Machine-learning estimates.

With ML-r2SCAN+rVV10, we obtain for monoclinic Cs6HPb4ClF12 (P2_1, No. 4) a predicted direct band gap of 3.85 eV. With ML-r2SCAN+U, we obtain for MnNi4SeO10 (P31m) a gap to the next-higher conduction band in the same spin channel of 0.22 eV.